Estimated by a model fitted to DFT

4H-SiC, Cl_C-F_C complex
functional: ML-HSE06
remark: shallow levels aren't counted
+2/+1 charge-state transition energy above the VBM: 2.2 eV

wurtzite GaN, Zr on Ga's site next to interstitial F
functional: ML-estimated HSE06
remark: shallow levels aren't counted
thermodynamic charge transition level (+1/0) from the valence band: 0.24 eV